C1 Ge1 Hf1 Zr1 (0001) surface (P6̄m2)
functional: ML-BEEF-vdW, on RPBE's structures
adsorption energy ΔE_H calculated with the BEEF-vdW functional: -1.3 eV

Cu2 Rb1 S4 V1 (Ama2), Mn atom occupying a Cu lattice site
functional: ML-r²SCAN with HSE06 band edges
remark: further charges may be stable
(+/0) defect level above the top of the valence band: 0.8 eV

Cu3 Ga3 Ge4 (110) surface (Im3̄m)
functional: ML-r2SCAN meta-GGA
WF: 4.4 eV

Ca1 F6 Ni1 Zn1 (P3̄1c)
functional: ML-r²SCAN+U and HSE06
εs: 6.2

Cu₃Au(111) on a GaN(101̄0) (wurtzite structure) substrate
functional: ML-r²SCAN+rVV10
remark: this method failed a lab check
work of separation: 1.8 J m⁻²

In(101) on CaTiO3(001) (orthorhombic perovskite structure)
functional: ML-r²SCAN+rVV10 with HSE06 band edges
Schottky barrier to the conduction band: 0.1 eV

Ca1 Ga1 Pd4 Sc2 (R3̄m)
functional: ML-r2SCAN meta-GGA
ħω_p: 4.6 eV

Al1 Bi3 O6 (112̄0) surface (R3c)
functional: ML-r2SCAN meta-GGA
VBM depth below vacuum: 5.3 eV

Bi3 Br2 K1 O4 (P6/mmm), interstitial H
functional: ML-r²SCAN with HSE06 band edges
remark: further charges may be stable
(+/0) defect level above the top of the valence band: 2.8 eV

As2 Ba7 Hf3 Mg3 O16 Sc2 (P6₃/mcm)
functional: ML-r2SCAN meta-GGA
modulus of rigidity: 63 GPa

As2 Cd1 Sn1 (110) surface (I4̄2d)
functional: ML-RPBE
C adsorption energy (RPBE): 4.1 eV

Al3 Ga1 Mg2 Sc2 (110) surface (Pmm2)
functional: ML-r2SCAN meta-GGA
WF: 3.8 eV

SiC₂N₄(111)/rhombohedral Ga₂S₃(0001) heterojunction
functional: ML-r²SCAN+rVV10 with HSE06 band edges
valence band offset of SiC₂N₄ with respect to Ga₂S₃: -0.7 eV

B4 Ir1 Sc1 (111) surface (P4/mmm)
functional: ML-r2SCAN meta-GGA
surface energy γ: 1.8 J m⁻²

Sb(0001) on BaO-ended BaSnO3(001) (cubic perovskite structure)
functional: ML-r²SCAN+rVV10
remark: this method failed a lab check
work of separation: 0.3 J m⁻²

As1 Mg4 Na8 P7 Zn4 (P1̄)
functional: ML-r2SCAN meta-GGA
formation energy: -0.6 eV/atom

O16 Sn1 Zr7 (P1̄), (Sn_Zr + Zr_Sn) defect complex, charge: 0
functional: ML-r2SCAN meta-GGA
site-exchange energy for two neighboring atoms: 0.0 eV

Ge2 Mg1 S5 (P1̄), Fe atom occupying a Mg lattice site
functional: ML-DD-RSH-CAM
remark: further charges may be stable
acceptor ionization energy (0/−): 3.0 eV

YCuZn2W4O16 (P2/c)
functional: ML-HSE06 hybrid DFT
predicted energy gap: 2.3 eV

As1 Lu3 O7 (Cmcm)
functional: ML-HSE06 with spin-orbit coupling where it matters, over all directions
electron effective mass m*: 0.5 m_0

Mn1 Pt2 Ti1 (111) surface (P4/mmm)
functional: ML-r2SCAN meta-GGA
surface energy γ: 1.8 J m⁻²

MgS/In₀.₈₇₅Ga₀.₁₂₅As₀.₅₆₂₅P₀.₄₃₇₅ interface on InP(001)
functional: ML-HSE06+SOC
remark: this method failed a lab check
valence band offset of MgS with respect to In₀.₈₇₅Ga₀.₁₂₅As₀.₅₆₂₅P₀.₄₃₇₅: -2.1 eV

non-crystalline In₂O₃–ZrO₂–La₂O₃ (30.3 mol% In₂O₃, 48.5 mol% ZrO₂, 21.2 mol% La₂O₃)
functional: ML-r²SCAN+rVV10
remark: a learned potential made the glass
formation energy per atom: -3.0 eV/atom

CuAu(101) on SrF2(110) (fluorite structure)
functional: ML-r²SCAN+rVV10 with HSE06 band edges
Schottky barrier to the conduction band: 4.4 eV

S3 Tm1 Y1 (111̄) surface (P2/c), from the bulk band edges
functional: ML-HSE06 hybrid DFT
remark: 4f levels left out
VBM depth below vacuum: 6.5 eV

ZnCdSe (Zn fraction 0.4375)/Cd₀.₈₇₅Mg₀.₁₂₅S₀.₈₇₅Se₀.₁₂₅ interface on Si₀.₅Ge₀.₅(001)
functional: ML-HSE06+SOC
remark: this method failed a lab check
valence band offset of Zn₀.₄₃₇₅Cd₀.₅₆₂₅Se with respect to Cd₀.₈₇₅Mg₀.₁₂₅S₀.₈₇₅Se₀.₁₂₅: 0.6 eV

Pt3Ge2 (P63/mmc)
functional: ML-r2SCAN meta-GGA
bulk modulus: 178 GPa

amorphous B46Hf21Mg18Zr15 oxynitride with 8% N
functional: ML-r²SCAN with HSE06's shift
remark: a learned potential made the glass; this method failed a lab check
predicted band gap energy by the Tauc method: 5.0 eV

Ca2 O6 Sn1 Ti1 (P2₁/c)
functional: ML-r²SCAN+U
formation energy: -3.0 eV/atom

Ba1 Fe1 La1 O6 Ru1 (P2₁)
functional: ML-r2SCAN meta-GGA
modulus of rigidity: 68 GPa

Cu2 O13 Sb1 Sc7 Te1 (P4/nmm), Cu diffusing interstitially, ion charge: 1, path: the easiest
functional: ML-HSE06 on a learned potential's paths
migration barrier Em: 0.3 eV

Ni(001) on a ZnGa₂O₄(001) (spinel structure) substrate
functional: ML-r²SCAN+rVV10 with HSE06 band edges
Schottky barrier to the conduction band: 1.1 eV